Calculated results with some random noise added

| Crystal | System | Theory | Remark | Result |
|---|---|---|---|---|
| m-HfO2 | C occupying one O site directly beside a single C atom replacing O | approximate HSE06 | C_O–C_O(+4) has rearranged away from the named sites; a level of C_O–C_O may be missing | binding energy associated with C_O(+1) + C_O(+3) → C_O–C_O(+4) 4.18 eV |
| α-quartz SiO2 | N-on-O substitution with the F_O substitutional defect as its nearest neighbour | approximate HSE06 | - | association energy for F_O(-1) + N_O(-1) → F_O–N_O(-2) -0.25 eV |
| wurtzite GaN | Fe occupying one Ga site immediately neighbouring a single B atom replacing Ga | approximate HSE06 | - | binding energy with the Fermi level at mid-gap 0.36 eV |
| 4H-SiC | P at a site normally held by Si in the first coordination shell of one Al atom in place of a host Si atom | approximate HSE06 | - | binding energy (positive if they attract) (Fermi level at the conduction band's bottom) 0.06 eV |
| cubic GaAs | complex of a silicon atom occupying a gallium site and a V_Ga vacancy | approximate HSE06 | v_Ga can rearrange into a lower defect | binding energy for E_F pinned at mid-gap 0.92 eV |
| monoclinic ZrO2 | nearest-neighbour pair of Sc at a site normally held by Zr and the F-on-O substitution | approximate HSE06 | - | binding energy (attraction positive) for F_O(+1) + Sc_Zr(-1) → F_O–Sc_Zr(0) 0.85 eV |
| Hf0.5Zr0.5O2 in hafnia's polar orthorhombic form, with Hf and Zr in alternate (001) planes | first-neighbour pair formed by the H_i defect and a single Al atom replacing Zr | approximate HSE06 | - | binding energy, neutral complex from neutral partners 4.8 eV |
| α-Al2O3 | V_O defect immediately neighbouring the H interstitial | approximate HSE06 | the atom fills the vacancy | energy lowering upon pairing, v_O(0) + H_i(+1) → v_O–H_i(+1) 3.32 eV |
| h-BN | nearest-neighbor pair of the boron vacancy and carbon at a boron site | approximate HSE06 | v_B can rearrange into a lower defect | binding energy, neutral complex from neutral partners 3.99 eV |